| formula | method | remark | effective work of adhesion min(W_sep, 2γ_metal) [J m⁻²] |
|---|---|---|---|
| film of In(101) on N-terminated Ti3AlN(001) | ML-r2SCAN+rVV10 | this method failed a lab check | 1.02 |
| film of In(101) on CaCO3(10−14) | ML-r2SCAN+rVV10 | this method failed a lab check | 0.380 |
| film of Ag(001) on PbWO4(001) | ML-r2SCAN+rVV10 | this method failed a lab check | 0.57 |
| Ta(110) on NiGe(210) (MnP structure) | ML-r2SCAN+rVV10 | this method failed a lab check | 3.63 |
| film of Pd(111) on CaO(110) | ML-r2SCAN+rVV10 | this method failed a lab check | 1.77 |
| film of CoAl(110) on Ta2C(01−12) | ML-r2SCAN+rVV10 | this method failed a lab check | 3.52 |
| film of Rh(001) on Ta2C(01−12) | ML-r2SCAN+rVV10 | this method failed a lab check | 5.2 |
| Co(0001) on Mo-ended MoC(0001) (tungsten carbide structure) | ML-r2SCAN+rVV10 | this method failed a lab check | 4.83 |
| Ag(111) on B-ended TaB2(0001) (aluminium diboride structure) | ML-r2SCAN+rVV10 | this method failed a lab check | 2.20 |
| film of Ga(010) on O-terminated PtCoO2(0001) | ML-r2SCAN+rVV10 | this method failed a lab check | 2.53 |
| film of Fe(110) on Si-terminated Ti3SiC2(0001) | ML-r2SCAN+rVV10 | this method failed a lab check | 4.39 |
| film of TiN(001) on Sn-terminated Zr2SnC(0001) | ML-r2SCAN+rVV10 | this method failed a lab check | 1.64 |
| Co(0001) on WB(110) (α-MoB structure) | ML-r2SCAN+rVV10 | this method failed a lab check | 4.15 |
| film of CuAu(101) on Sr-terminated SrZrO3(101) | ML-r2SCAN+rVV10 | this method failed a lab check | 0.95 |
| K(110) on ThO2(110) (fluorite structure) | ML-r2SCAN+rVV10 | this method failed a lab check | 0.279 |
| film of CuPd(110) on ReO3(110) | ML-r2SCAN+rVV10 | this method failed a lab check | 0.82 |
| Ag(111) on B-ended Mo2B(001) (CuAl2 structure) | ML-r2SCAN+rVV10 | this method failed a lab check | 2.42 |
| film of Ir(001) on W5Si3(101) | ML-r2SCAN+rVV10 | this method failed a lab check | 5.6 |
| W(110) on Y2O3(110) (bixbyite structure) | ML-r2SCAN+rVV10 | this method failed a lab check | 1.61 |
| Fe(110) on Ga-ended Ti2GaC(0001) (211 MAX structure) | ML-r2SCAN+rVV10 | this method failed a lab check | 3.87 |
| film of W(110) on Ta2O5(100) | ML-r2SCAN+rVV10 | this method failed a lab check | 1.97 |
| film of RuAl(110) on NaF(110) | ML-r2SCAN+rVV10 | this method failed a lab check | 0.64 |
| film of Ga(010) on YPO4(100) | ML-r2SCAN+rVV10 | this method failed a lab check | 0.60 |
| film of Ni(001) on Bi2O3(−101) | ML-r2SCAN+rVV10 | this method failed a lab check | 1.35 |